Crystal  Theory  Remark  n-type Schottky barrier height [eV]
monolayer WS2 on Ru(0001)  ML-r2SCAN+rVV10 with HSE06 band edges  this method failed a lab check  0.78
monolayer SnS2 on Ag(100)  ML-r2SCAN+rVV10 with HSE06 band edges  this method failed a lab check  0.15